Machine-learning estimates, not calculations

P21/c MoO2 (10-1)/P63/mmc MoSe2 (0001) junction by estimated r2SCAN+rVV10 (remark: this method failed a lab check: work of separation) -> work of separation 0.31 J/m2
Pm-3m HoTl (100)/F-43m ZnTe (100) junction by estimated r2SCAN+rVV10 (remark: this method failed a lab check: work of separation) -> work of separation 2 J/m2
P-6m2 MoP (10-10)/P-3m1 HfS2 (0001) junction by estimated r2SCAN+rVV10 (remark: this method failed a lab check: work of separation) -> work of separation 0.41 J/m2
P6/mmm TaB2 (10-12)/Pm-3m RbHgF3 (100) junction by estimated r2SCAN+rVV10 (remark: this method failed a lab check: work of separation) -> work of separation 3.27 J/m2
P63/mmc Sr (10-11)/P-3m1 SrMg2As2 (0001) junction by estimated r2SCAN+rVV10 (remark: this method failed a lab check: work of separation) -> work of separation 0.82 J/m2
P4/mmm NbIr (100)/Fm-3m Co2FeSi (111) junction by estimated r2SCAN+rVV10 -> work of separation 4.88 J/m2
F-43m GaP(110) on Fm-3m BaF2(110) by estimated r2SCAN+rVV10 -> work of separation 0.4 J/m2
Pnnm InS (100)/I4/mmm Sr3Ti2O7 (001) junction by estimated r2SCAN+rVV10 -> work of separation 0.41 J/m2